Surrogate-model predictions

With surrogate r2SCAN+rVV10, we obtain for a film of Al2TiO5(011) [Cmcm] on Tm2O2S(0001) [P-3m1] a work of separation of 1.21 J/m².

With surrogate r2SCAN+rVV10, we obtain for P-3m1 HfS2(0001) on I-42m Cu2HgGeS4(110) a work of separation of 0.24 J/m².

Calculations on Im-3m Nb(110) on Fm-3m BaS(100) with surrogate r2SCAN+rVV10 (remark: this method failed a lab check: work of separation) yield a work of separation of 1.17 J/m².

With surrogate r2SCAN+rVV10, we obtain for a film of Tc(0001) [P63/mmc] on BaPd(010) [Cmcm] a work of separation of 1.92 J/m².